Estimated by a model fitted to DFT

ML-estimated HSE06 run on cubic BN, Y_B-Mn_i pair (remark: shallow levels aren't counted) finished: ε(+2/+1) above the valence band maximum = 2.4 eV
surrogate HSE06 run on crystalline InGaZnO4, with Ga and Zn ordered in rows, interstitial Co beside Li in place of one Zn atom (remark: shallow levels aren't counted) finished: transition level above valence band (+2/+1) = 0.67 eV
surrogate HSE06 run on HfO2 (space group Pca21), Si replacing a Hf atom paired with a Li_i interstitial finished: complex binding energy, Si_Hf(+1) + Li_i(+1) → Si_Hf–Li_i(+2) = 0.62 eV
surrogate HSE06 run on Hf0.5Zr0.5O2 in hafnia's polar orthorhombic form, with Hf and Zr in alternate (001) planes, germanium replacing a zirconium atom next to an indium atom occupying a hafnium site (remark: shallow levels aren't counted) finished: ε(+1/0) − E_V = 0.62 eV
ML-HSE06 run on silicon, complex of Cr at an interstitial site and the Cl interstitial at nearest-neighbour separation finished: binding energy of the complex formed via Cl_i(0) + Cr_i(0) → Cl_i–Cr_i(0) = 1.07 eV
surrogate HSE06 run on fluorite CaF2, nearest-neighbour configuration of the Al_Ca substitutional defect and a single C atom replacing Ca finished: charge-conserving binding energy for Al_Ca(-1) + C_Ca(-4) → Al_Ca–C_Ca(-5) = 1.72 eV
estimated HSE06 run on litharge-type SnO, complex of Al replacing a Sn atom and Si on the Sn site finished: binding energy for Al_Sn(0) + Si_Sn(0) → Al_Sn–Si_Sn(0) = 0.1 eV
surrogate r2SCAN meta-GGA run on SiC (space group F-43m), vanadium migration by the interstitial mechanism, 3C, charge +1 finished: migration barrier = 2.79 eV
ML-predicted r2SCAN run on fcc Ag, Cd substituting Ag and migrating via a Ag vacancy finished: migration barrier = 0.68 eV
estimated HSE06 run on bixbyite Y2O3, F on O's site next to interstitial Co (remark: shallow levels aren't counted) finished: -1/-2 thermodynamic level (from VBM) = 5.42 eV
ML-predicted HSE06 run on cubic Sc2O3 (space group Ia-3), extra H atom between lattice sites and one Cl atom in place of a host O atom on neighbouring sites finished: binding energy for all-neutral constituents = 3.56 eV
ML-estimated HSE06 run on C (space group Fd-3m), Si-on-C substitution paired with one Fe atom in an interstitial position at nearest-neighbour distance (remark: shallow levels aren't counted) finished: +1/0 thermodynamic level (from VBM) = 3.49 eV